Surrogate-model predictions

| Crystal | Method | Remark | Interfacial work of separation [J/m²] |
|---|---|---|---|
| Pm-3m SmRh(110) on Pm-3m SrMg(110) | surrogate r2SCAN+rVV10 | - | 1.71 |
| Ir(111) on TaN(11−20) (ε-TaN structure) | surrogate r2SCAN+rVV10 | this method has passed no lab check, and failed one on pairs that react | 2.5 |
| P42/mnm Ti2N(111) on Fm-3m Ag(110) | surrogate r2SCAN+rVV10 | - | 2.55 |
| tetragonal SrNb<sub>4</sub>O<sub>6</sub> (001)/AlB2-type ThNi<sub>2</sub> (0001) stack | surrogate r2SCAN+rVV10 | - | 1.68 |
| I4/mmm Ba2ZnN2(101) on Cmc21 Cs2Se3(110) | surrogate r2SCAN+rVV10 | - | 0.54 |
| cubic ScAl<sub>3</sub> (110)/face-centered cubic Ac (110) stack | surrogate r2SCAN+rVV10 | - | 2.05 |
| TiSi<sub>2</sub> (001) (Cmcm)/orthorhombic MoP<sub>2</sub> (010) stack | surrogate r2SCAN+rVV10 | - | 1.77 |
| delafossite PtCoO<sub>2</sub> (0001)/orthorhombic K<sub>2</sub>S<sub>3</sub> (100) stack | surrogate r2SCAN+rVV10 | this method failed a lab check: work of separation | 2.24 |
| La (111)/N-terminated ε-Fe2N-type Ta<sub>2</sub>N (0001) stack | surrogate r2SCAN+rVV10 | this method has passed no lab check, and failed one on pairs that react | 3.12 |
| Sn (100)/rutile-type IrO<sub>2</sub> (101) stack | surrogate r2SCAN+rVV10 | this method has passed no lab check, and failed one on pairs that react | 2.09 |
| cubic NbN (100)/rhombohedral BaGeF<sub>6</sub> (11-20) stack | surrogate r2SCAN+rVV10 | this method failed a lab check: work of separation | 1.06 |
| antifluorite Ir<sub>2</sub>P (110)/face-centered cubic Ag (100) stack | surrogate r2SCAN+rVV10 | - | 2.69 |
| spinel ZnRh<sub>2</sub>O<sub>4</sub> (110)/hexagonal CrSi<sub>2</sub> (10-10) stack | surrogate r2SCAN+rVV10 | - | 4.31 |
| tetragonal InGaSb<sub>2</sub> (100) [zincblende (110)]/half-Heusler YPtSb (100) stack | surrogate r2SCAN+rVV10 | - | 1.11 |
| orthorhombic Ta<sub>5</sub>B<sub>6</sub> (010)/cubic PbTiO<sub>3</sub> (110) stack | surrogate r2SCAN+rVV10 | this method failed a lab check: work of separation | 2.07 |
| cubic ZrMo<sub>2</sub> (110)/hexagonal HfB<sub>2</sub> (10-11) stack | surrogate r2SCAN+rVV10 | - | 4.54 |